Surrogate-model predictions

surrogate r²SCAN+rVV10 predicts that fcc Ag(100)/A15 Nb₃Au(110) has a work of separation of 2.93 J/m².

surrogate r²SCAN+rVV10 predicts that cubic ScSb(100)/cubic Pd₃Sn(100) has a work of separation of 3.05 J/m².